Approximate values: calculated results with some random noise added.

Next is the lanthanum-nitrogen pair (La_Zr–N_O) in monoclinic ZrO2 (P21/c), where approximate r2SCAN puts the association energy (La_Zr[−1] + N_O[−1] → (La_Zr-N_O)[−2], isolated defects minus complex) at -0.42 eV.
The table lists the approximate r2SCAN+rVV10 with HSE06 band edges conduction band offset ΔE_c (positive if lower in AlGaN2) for orthorhombic antiperovskite Ba3GeO(010)/orthorhombic AlGaN2(100) [wurtzite (11-20)] as -0.44 eV.
Note on a-Zr0.50Si0.50/Si interface model 2 with Sn_Si in plane 4 (site 1, 4 Si in the first shell): change in electron Schottky barrier height with approximate r2SCAN (Ansatz, on VASP's structure, cells: 4, spin orbit: False) is about 0.36 eV.
Next is Ge on Si's site next to interstitial C in 4H-SiC (P63mc), where approximate HSE06 puts the association energy (neutral pair from neutral constituents, isolated defects minus complex) at about -0.60 eV.
Turning to C on O's site next to Mg on Hf's site in HfO2 (Pca21), the approximate HSE06 (−1/+1) CTL above the VBM amounts to about 3.1 eV.
In this work, the metastable (−1/0) CTL above the VBM for an indium vacancy defect (Vac_In) in InGaZnO4 (P2/m, ordered alloy) (remark: the host may rearrange around v_In(0)) at the approximate r2SCAN level is about -0.6 eV.
Method: approximate r2SCAN (VASP, relaxed, force limit: 0.01); property: energy change on segregation from the bulk; structure: S for Si in plane 2 (site 4, with 1 Co and 4 Si as neighbours) at a contact of amorphous Co0.50Si0.50 on Si, sample 2; value: -1.60 eV.
